AuCu4Zn (P6/mmm, hexagonal) | ML-r²SCAN | largest principal plasma frequency 8.28 eV
SrLaSbTeP7 (R3m) | ML-r2SCAN+rVV10 | largest principal plasma frequency 2.50 eV
CuGeZr (P63/mmc, hexagonal) | ML-r²SCAN | largest principal plasma frequency 3.81 eV
BaMgPd4Ti2 (P-6m2) | ML-r²SCAN | largest principal plasma frequency 3.93 eV
As2MnTi (R-3m, rhombohedral) | ML-r²SCAN | largest principal plasma frequency 4.22 eV
Nb5FeSi4 (P4/mmm) | ML-r²SCAN | largest principal plasma frequency 3.15 eV
LaPdPtSi2 (I-4m2, tetragonal) | ML-r²SCAN | largest principal plasma frequency 5.70 eV
Ba2In3Zn4 (Cmce, orthorhombic) | ML-r²SCAN | largest principal plasma frequency 3.58 eV
LuAuSb (P63/mmc) | ML-r²SCAN | largest principal plasma frequency 1.52 eV
Ba2Ga4Cu2Ni3Pt3 (Cmmm) | ML-r²SCAN | largest principal plasma frequency 4.27 eV
YNi6Si4 (P-6m2) | ML-r²SCAN | largest principal plasma frequency 3.90 eV
ZrAuZn5 (P4/mmm) | ML-r²SCAN | largest principal plasma frequency 5.46 eV
NiTe3Ti (P3m1, trigonal) | ML-r2SCAN+rVV10 | largest principal plasma frequency 2.77 eV
Ag6RuSb (R-3m) | ML-r²SCAN | largest principal plasma frequency 4.56 eV
Au3Hg (Pmma, orthorhombic) | ML-r²SCAN | largest principal plasma frequency 7.19 eV
AgAu4Ca5 (P4/mmm, tetragonal) | ML-r²SCAN | largest principal plasma frequency 6.37 eV
EuIr2NbV (I-4m2, tetragonal) | ML-r²SCAN | largest principal plasma frequency 3.29 eV
Ag4AuMg4Sr2Y14Zn7 (R-3m, rhombohedral) | ML-r²SCAN | largest principal plasma frequency 2.16 eV
B2MgRh2 (I4/mmm, tetragonal) | ML-r²SCAN | largest principal plasma frequency 3.20 eV
La2WCl3 (Immm) | ML-r²SCAN | largest principal plasma frequency 3.64 eV
Fe3PbSi2 (P6/mmm, hexagonal) | ML-r²SCAN | largest principal plasma frequency 2.86 eV
BiFe2Te3 (Pm, monoclinic) | ML-r²SCAN | largest principal plasma frequency 2.38 eV
N12NbZr23 (Pmm2, orthorhombic) | ML-r²SCAN | largest principal plasma frequency 2.84 eV
Au2LaPb2 (P4/nmm, tetragonal) | ML-r²SCAN | largest principal plasma frequency 4.30 eV